Learned estimates of DFT results for possibly hypothetical materials (not calculations):

With ML-r2SCAN+rVV10, we obtain for single-layer Bi₂Te₃ supported on NiAl(110) a work of adhesion W_adh for rigid separation of 1.00 J/m^2.
With ML-DFT (r2SCAN), we obtain for KNa₂AgO₂ in Pnnm an ε_∞ of 3.32.
With ML-r2SCAN+rVV10, we obtain for Pb(111) deposited on fluorite-structured CaF₂(110) (remark: this method failed a lab check) a separation work of 0.33 J/m^2.
Calculations on SrPd4Au in Cmmm with ML-DFT (r2SCAN) yield a modulus of rigidity (G) of 45.5 GPa.
With ML-hybrid DFT (HSE06), we obtain for NH₄Ac(NH₃)F₄ in C2/m an ε_∞ of 2.29.
With ML-r2SCAN+rVV10, we obtain for the Y₇NbTe₅(100) surface in Immm a workfunction of 3.21 eV.
Calculations on the Ba₀.₅Pb₀.₅Zr₀.₅Sn₀.₅O₃–Sr₀.₅Ba₀.₅HfO₃ heterointerface, pseudomorphic on SrHfO₃(001) with an ML model of a dielectric-dependent hybrid + SOC (remark: this method failed a lab check) yield a conduction-band offset (Ba₀.₅Sr₀.₅HfO₃ minus Ba₀.₅Pb₀.₅Zr₀.₅Sn₀.₅O₃) of 0.96 eV.
With ML-hybrid DFT (HSE06), we obtain for FeSb₂S₆ in P4₂/mnm a predicted E_gap of 0.00 eV.